Surrogate-model predictions for known or invented materials (not calculations)

Pnma Ir2Si(010) on Fm-3m K2S(111)
functional: ML-r²SCAN+rVV10 with HSE06 band edges
remark: this method failed a lab check
electron barrier: 2.2 eV